Estimates, from a fitted model

For each compound: ML-estimated volume per atom [Å³]; ML-estimated formation enthalpy [eV per atom]
Na2 S6 U3 [No. 15] | 23.3 -1.80
K3PuH8O9 | 11.42 -1.60
I2 O2 U1 | 27.3 -2.16
Ce1 Co1 O21 Se3 U3 | 15.02 -2.18
Cl8 In2 Po1 [No. 14] | 28.9 -1.06
PaTe4In [Fm-3m] | 32.8 -0.72
Si2 Ta2 U1 | 17.61 -0.59
Ba1 Br2 O8 U1 | 17.03 -1.67
NpLa4I5Au4 | 31.4 -1.24
Cs1 H1 O8 S2 U1 | 16.30 -2.05
Cs$_{4.5}$K$_{0.5}$PuCl$_{8}$O$_{6}$ | 28.2 -1.83
Th2SN2 | 19.08 -2.27
U7H5Cl5OTi | 17.71 -1.23
Ca1 F1 O6 P1 U1 | 13.93 -3.23
As1 C4 P2 Se6 U1 | 26.6 0.01
Cs2 O12 Te3 Th1 [No. 62] | 16.75 -1.85
Mg1 Po1 | 35.5 -0.77
Mo3 Ni1 O12 Th1 | 14.55 -2.28
Pu10Fe3B27 | 10.90 -0.59
O1 S4 U2 | 20.4 -1.94
La8Ce3Pu3Si6Ge6 | 26.2 -0.82
Np(SiRh)2 | 16.30 -0.94